Rough figures, taken from calculations and perturbed at random

zinc-blende InP, Cd atom occupying an In site next to the P vacancy by approximate HSE06 → pair binding energy at total charge +2 1.06 eV
HfZrO4 [Pc], La in place of one Hf atom paired with substitutional Sc on the Hf sublattice, an ordered alloy by approximate HSE06 (remark: the host may rearrange around La_Hf–Sc_Hf(0)) → neutral-state association energy 0.69 eV
cubic GaP, single Si atom replacing Ga in the first coordination shell of H at an interstitial site by approximate HSE06 → binding energy of the neutral pair 2.34 eV
alpha-quartz SiO2 [P3221], Ga_Si-H_i complex by approximate HSE06 → complex binding energy, Ga_Si(-1) + H_i(-1) → Ga_Si–H_i(-2) -1.02 eV
InGaZnO4 [P2/m], nearest-neighbor pair of a V_O vacancy and a zinc atom occupying a gallium site, an ordered alloy by approximate HSE06 → binding energy evaluated at mid-gap 0.76 eV
monoclinic ZrO2, Ti replacing a Zr atom beside Sc on the Zr site by approximate HSE06 (remark: the host may rearrange around Sc_Zr–Ti_Zr(+1)) → fixed-charge binding energy (q = +1) 0.07 eV
wurtzite GaN, P_N substitutional defect adjacent to S occupying one N site by approximate HSE06 → binding energy in the neutral charge state -0.2 eV
diamond cubic Si [Fd-3m], complex of substitutional antimony on the silicon sublattice and the silicon vacancy by approximate HSE06 → charge-conserving binding energy for Sb_Si(+1) + v_Si(0) → Sb_Si–v_Si(+1) 1.12 eV
β-Si3N4, B at a site normally held by Si directly beside the C_Si substitutional defect by approximate HSE06 → binding energy, neutral complex from neutral partners 1.13 eV
α-Al2O3, Hf_Al substitutional defect with one F atom in place of a host O atom as its nearest neighbour by approximate HSE06 → association energy for F_O(+1) + Hf_Al(+1) → F_O–Hf_Al(+2) -1.12 eV
4H-SiC [P63mc], Ge on Si's site next to S on C's site by approximate HSE06 → equilibrium binding energy at mid-gap 0.26 eV
wurtzite AlN [P63mc], Ca on Al's site next to O on N's site by approximate HSE06 → binding energy of the 0 complex 1.18 eV
monoclinic HfO2 [P21/c], complex of calcium at a hafnium site and substitutional yttrium on the hafnium sublattice by approximate HSE06 (remark: the host may rearrange around Ca_Hf–Y_Hf(-1); the host may rearrange around Ca_Hf(0)) → binding energy of the pair in charge state -1 0.39 eV
zircon (ZrSiO4), complex of the Zr vacancy and the F_O substitutional defect at nearest-neighbour separation by approximate HSE06 (remark: v_Zr(-4) may not be converged) → energy lowering upon pairing, F_O(+1) + v_Zr(-4) → F_O–v_Zr(-3) 2.11 eV